Estimates, from a fitted model

Columns: ML-estimated static dielectric constant; ML-estimated volume per atom [Å³]; ML-estimated melting temperature T_m [K]; ML-estimated band gap [eV]; ML-estimated room-temperature thermal conductivity [W/(m K)]
zinc manganese selenide (Zn$_{0.48}$Mn$_{0.52}$Se) = 9 24 1538 2.89 3.8
potassium cesium fluoride (K$_{0.75}$Cs$_{0.25}$F) = 6.3 21 1056 10.16 1.9
Ca5Nb2Ta2O15 (P-3m1) = 36 12.6 2065 4.04 1.5
VGeAlO$_{6}$ = 10 12.1 1346 3.12 5.1
strontium lanthanum niobium sulfide (Sr$_{2}$LaNbS$_{6}$) = 28 24 1609 1.56 0.8
potassium fluoride (KF$_{3}$) = 6.3 15.7 412 3.66 1.4
InO = 11 17.5 1596 1.75 21
SrYLuO4 = 19 14.4 2384 5.46 2.1
zirconium hydride (ZrH$_{4}$) = 19 7.8 1079 2.61 14
BaClBr = 8 31 1115 6.85 1.0
LaTbO3 = 28 15.4 2519 5.25 2.2
La$_{1.2}$Sr$_{2.619}$Ba$_{0.081}$RuO$_{7.31}$ = 23 14.5 2052 1.53 1.6
CsNdNb$_{1.28}$Ta$_{0.72}$O$_{7}$ = 55 15.3 1828 3.58 1.1
NdHfBO$_{5}$ = 16 12.0 2051 5.25 2.9
Co$_{2}$ZnSi$_{2}$O$_{7}$ = 8 11.0 1556 3.85 2.8
AgSm(MoO₄)₂ = 12 14.1 1301 3.03 1.6
La$_{2}$Sn$_{4}$CN$_{6}$ (Pnma) = 21 17.4 1290 1.69 3.1
rubidium yttrium sulfide (Rb$_{3}$YS$_{3}$) = 8 33 1261 3.22 1.1
LiFe(SeO4)2 = 9 12.6 862 2.41 3.2
Na$_{2}$Cu$_{3}$S$_{4}$O$_{12}$ = 6.1 13.3 715 2.89 1.9
trisodium orthovanadate = 6.9 13.6 1215 3.67 2.6
Br$_{0.85}$Au$_{0.15}$F$_{3}$ = 4.7 16.3 303 2.74 1.1
MgAlF5 = 5.2 11.2 1260 11.92 7.4
lithium lutetium oxide (LiLuO$_{2}$) = 13 12.2 2225 6.21 6.0
Al$_{2}$Zn$_{3}$H$_{6}$O$_{9}$ = 7.3 9.4 1022 4.99 3.5
sodium vanadium oxide (Na$_{4}$V$_{2}$O$_{7}$) = 7.2 13.8 1012 3.28 2.3
YSbGa2S6 = 18 23 1170 2.12 1.0
terbium titanium niobium oxide (TbTiNbO$_{6}$) = 28 12.2 2015 3.50 2.1
europium praseodymium oxide (EuPrO$_{3}$) = 22 15.1 2431 3.39 3.5
Sr2MnSi2S7 = 10 24 1341 3.36 1.2
PbS0.8Se0.2 = 220 27 1313 0.36 1.4
P$_{1.9}$As$_{0.1}$O$_{3}$ = 5.5 15.5 514 5.09 3.0